{"formula": "Pnma Li3PO4(101) on P213 FeSi(100)", "xc": "ML-r2SCAN+rVV10 with HSE06 band edges", "valence offset (film less substrate) [eV]": -3.87}
{"formula": "film of cubic ZrO2 (110) on monoclinic HfSe3 (001)", "xc": "ML-r2SCAN+rVV10 with HSE06 band edges", "valence offset (film less substrate) [eV]": -0.51}
{"formula": "film of orthorhombic K2PtS2 (011) on cubic GeTe (100)", "xc": "ML-r2SCAN+rVV10 with HSE06 band edges", "valence offset (film less substrate) [eV]": -0.79}
{"formula": "film of tetragonal CdGeAs2 (110) on cubic Ca3BiN (110), coincidence cell 2", "xc": "ML-r2SCAN+rVV10 with HSE06 band edges", "valence offset (film less substrate) [eV]": -0.66}
{"formula": "film of rhombohedral La4Ti3O12 (10-14) on trigonal SiO2 (10-11), coincidence cell 2", "xc": "ML-r2SCAN+rVV10 with HSE06 band edges", "valence offset (film less substrate) [eV]": 1.63}
{"formula": "film of orthorhombic SiS2 (110) on cubic CoCr2O4 (110)", "xc": "ML-r2SCAN+rVV10 with HSE06 band edges", "valence offset (film less substrate) [eV]": -0.85}
{"formula": "film of hexagonal MoTe2 (0001) on rhombohedral RbHoO2 (10-14)", "xc": "ML-r2SCAN+rVV10 with HSE06 band edges", "remark": "4f levels left out", "valence offset (film less substrate) [eV]": 0.31}
{"formula": "film of orthorhombic LaCrO3 (100) on cubic IrP3 (110)", "xc": "ML-r2SCAN+rVV10 with HSE06 band edges", "valence offset (film less substrate) [eV]": -2.76}
{"formula": "Fm-3m CaF2(110) on Cmc21 Si2N2O(110)", "xc": "ML-r2SCAN+rVV10 with HSE06 band edges", "valence offset (film less substrate) [eV]": -3.34}
{"formula": "film of hexagonal BN (0001) on Cu3AsO4 (110) (Pmn21)", "xc": "ML-r2SCAN+rVV10 with HSE06 band edges", "valence offset (film less substrate) [eV]": -1.16}
{"formula": "film of cubic KCl (100) on monoclinic Ga4GeO8 (001)", "xc": "ML-r2SCAN+rVV10 with HSE06 band edges", "valence offset (film less substrate) [eV]": 0.54}
{"formula": "film of tetragonal Cs2HgO2 (001) on tetragonal BaSrTi2O6 (110) [perovskite (100)]", "xc": "ML-r2SCAN+rVV10 with HSE06 band edges", "valence offset (film less substrate) [eV]": -0.01}